Estimated by a model fitted to DFT

SiC [P63mc], Ni_Si–V_Si complex carrying total charge 0, 4H / ML-predicted r2SCAN / activation energy for migration: 4.37 eV